# Neural-network predictions (not simulated directly)

We ran ML-DFT-r2SCAN on Pt7In2Ga2 (C2/m) and found that its interband ε2 (2 eV) is 17.6.
When orthorhombic GaNSr2 (No. 63) is calculated with ML-r2SCAN+rVV10, the interband ε2 (2 eV) is 9.0.
We ran ML-DFT-r2SCAN on orthorhombic O3Pd3Sc2Zn4 (No. 47) and found that its interband ε2 (2 eV) is 9.8.
We ran ML-DFT-r2SCAN on cubic GaLaRhY (No. 216) and found that its interband ε2 (2 eV) is 13.2.
When cubic Co4SrTi (No. 216) is calculated with ML-DFT-r2SCAN, the interband ε2 (2 eV) is 24.1.
We ran ML-DFT-r2SCAN on hexagonal C2ReW (No. 194) and found that its interband ε2 (2 eV) is 11.7.
When Mg3Pt2AuAg3 (P-62m) is calculated with ML-DFT-r2SCAN, the interband ε2 (2 eV) is 9.9.
We ran ML-DFT-r2SCAN on monoclinic C8Nb15Sn (No. 8) and found that its interband ε2 (2 eV) is 22.2.
We ran ML-DFT-r2SCAN on BaPt3Zn2P2 (P-3m1) and found that its interband ε2 (2 eV) is 11.4.
We ran ML-DFT-r2SCAN on hexagonal CuGeRe (No. 189) and found that its interband ε2 (2 eV) is 21.5.
We ran ML-DFT-r2SCAN on cubic AlLa2Sn (No. 225) and found that its interband ε2 (2 eV) is 21.5.
We ran ML-DFT-r2SCAN on Ta5Mn2Tc3 (Pmm2) and found that its interband ε2 (2 eV) is 31.9.
When Y6HfMgTi2Al9 (Pmmn) is calculated with ML-DFT-r2SCAN, the interband ε2 (2 eV) is 23.2.
When NdGaIn (P-62m) is calculated with ML-DFT-r2SCAN, the interband ε2 (2 eV) is 27.1.
When trigonal SnTc2Ti3 (No. 164) is calculated with ML-DFT-r2SCAN, the interband ε2 (2 eV) is 29.8.
We ran ML-DFT-r2SCAN on monoclinic LaSrZn (No. 12) and found that its interband ε2 (2 eV) is 13.7.
When monoclinic Au3Ge4LaTeY (No. 7) is calculated with ML-DFT-r2SCAN, the interband ε2 (2 eV) is 20.8.
We ran ML-r2SCAN+rVV10 on tetragonal Bi3Ga2OPd4 (No. 115) and found that its interband ε2 (2 eV) is 18.8.
We ran ML-DFT-r2SCAN on cubic Cu6Hf5Pd4Sm5 (No. 216) and found that its interband ε2 (2 eV) is 16.5.
When trigonal Al12Au3MoPd2 (No. 149) is calculated with ML-DFT-r2SCAN, the interband ε2 (2 eV) is 20.4.
We ran ML-DFT-r2SCAN on Sc5ZrAu4 (P4/mmm) and found that its interband ε2 (2 eV) is 8.2.
When InP3 (R-3m) is calculated with ML-DFT-r2SCAN, the interband ε2 (2 eV) is 11.8.
When tetragonal La2MgSr3Zn4 (No. 115) is calculated with ML-DFT-r2SCAN, the interband ε2 (2 eV) is 13.5.
When rhombohedral Al8BNb3Ni6Si3 (No. 160) is calculated with ML-DFT-r2SCAN, the interband ε2 (2 eV) is 19.1.